Machine-learning estimates (not calculations)

a-HfTaO$_x$ (Hf:Ta = 63:37) was studied in ML-r²SCAN with HSE06's shift (remark: a learned potential made the glass; this method failed a lab check), where its estimated Tauc gap energy E$_T$ equals 4.90 eV.

Within ML-r²SCAN with HSE06's shift, amorphous Si88Ba12 oxynitride with 83% N (remark: a learned potential made the glass; this method failed a lab check) is found to have an estimated Tauc gap energy E$_T$ of 4.41 eV.

Within ML-r²SCAN with HSE06's shift, a-TaZnAlO$_x$ (Ta:Zn:Al = 86:9:5) (remark: a learned potential made the glass; this method failed a lab check) is found to have an estimated Tauc gap energy E$_T$ of 4.70 eV.

amorphous Mg90Ca10 oxide was studied in ML-r²SCAN with HSE06's shift (remark: a learned potential made the glass; this method failed a lab check), where its estimated Tauc gap energy E$_T$ equals 4.21 eV.

Within ML-r²SCAN with HSE06's shift, a-AlTiLaZrO$_x$ (Al:Ti:La:Zr = 38:31:18:13) (remark: a learned potential made the glass; this method failed a lab check) is found to have an estimated Tauc gap energy E$_T$ of 4.48 eV.

a-HfTaAlO$_x$ (Hf:Ta:Al = 37:34:29) was studied in ML-r²SCAN with HSE06's shift (remark: a learned potential made the glass; this method failed a lab check), where its estimated Tauc gap energy E$_T$ equals 4.95 eV.

amorphous Si59Al41 oxynitride with 35% N was studied in ML-r²SCAN with HSE06's shift (remark: a learned potential made the glass; this method failed a lab check), where its estimated Tauc gap energy E$_T$ equals 5.39 eV.

a-Nb–Ge–Se (50 at.% Nb, 22 at.% Ge and 28 at.% Se) was studied in ML-r²SCAN with HSE06's shift (remark: a learned potential made the glass; this method failed a lab check), where its estimated Tauc gap energy E$_T$ equals 2.32 eV.

Within ML-r²SCAN with HSE06's shift, a-Te–S (88 at.% Te and 12 at.% S) (remark: a learned potential made the glass; this method failed a lab check) is found to have an estimated Tauc gap energy E$_T$ of 0.49 eV.

a-Ge–Te–Se (58 at.% Ge, 30 at.% Te and 12 at.% Se) was studied in ML-r²SCAN with HSE06's shift (remark: a learned potential made the glass; this method failed a lab check), where its estimated Tauc gap energy E$_T$ equals 0.38 eV.

Within ML-r²SCAN with HSE06's shift, amorphous Sb20S51Se29 (remark: a learned potential made the glass; this method failed a lab check) is found to have an estimated Tauc gap energy E$_T$ of 1.51 eV.

Within ML-r²SCAN with HSE06's shift, amorphous germanium tin oxide (Ge$_{0.94}$Sn$_{0.06}$O$_2$) (remark: a learned potential made the glass; this method failed a lab check) is found to have an estimated Tauc gap energy E$_T$ of 4.62 eV.